Estimated by a model fitted to DFT

We ran ML-r2SCAN+rVV10 on ScS(100) on Sr2Si(001) (remark: this method failed a lab check: work of separation) and found that its work of separation is 0.63 J/m².
We ran ML-r2SCAN+rVV10 on Y(0001) bonded to MnP-structured PdSi(111) (remark: this method has passed no lab check, and failed one on pairs that react) and found that its work of separation is 3.34 J/m².
When P4/mmm CuAu(110) on P42/mnm TiO2(110) is calculated with ML-r2SCAN+rVV10 (remark: this method failed a lab check: work of separation), the work of separation is 0.88 J/m².
When P63/mmc ZrNi3(10-10) on Cmcm SrSn(111) is calculated with ML-r2SCAN+rVV10, the work of separation is 2.35 J/m².
When Zr3Al3C5(0001) on monoclinic MoO2(010) is calculated with ML-r2SCAN+rVV10, the work of separation is 3.14 J/m².
We ran ML-r2SCAN+rVV10 on P63/mmc Cd(10-10) on P6/mmm ScB2(10-11) and found that its work of separation is 1.83 J/m².
We ran ML-r2SCAN+rVV10 on B13C2(01-12) on K3As(10-10) (remark: this method failed a lab check: work of separation) and found that its work of separation is 0.93 J/m².
When Mo3Ga(110) on PtSb(10-10) is calculated with ML-r2SCAN+rVV10, the work of separation is 3.29 J/m².
When Pm-3m BaNbO3(100) on Cmce LaOS(111) is calculated with ML-r2SCAN+rVV10 (remark: this method failed a lab check: work of separation), the work of separation is 1.84 J/m².
When Pd(001) bonded to rock salt-structured LiCl(110) is calculated with ML-r2SCAN+rVV10 (remark: this method failed a lab check: a work of adhesion's change between two substrates), the work of separation is 0.76 J/m².
When Fm-3m BaF2(110) on Fm-3m GeTe(110) is calculated with ML-r2SCAN+rVV10, the work of separation is 0.28 J/m².
We ran ML-r2SCAN+rVV10 on ZnAl2Te4(100) on CrN(100) and found that its work of separation is 0.58 J/m².
When TaSi2(10-11) on Nb(111) is calculated with ML-r2SCAN+rVV10, the work of separation is 4.74 J/m².
When body-centered cubic W(110) on AlSb(110) is calculated with ML-r2SCAN+rVV10 (remark: this method failed a lab check: work of separation), the work of separation is 2.62 J/m².
We ran ML-r2SCAN+rVV10 on P63/mmc Zr(10-11) on C2/m AlNbO4(110) (remark: this method failed a lab check: work of separation) and found that its work of separation is 2.73 J/m².
When Pd(001) bonded to Mo-terminated A15-structured Mo3Si(110) is calculated with ML-r2SCAN+rVV10 (remark: this method has passed no lab check, and failed one on pairs that react), the work of separation is 4.7 J/m².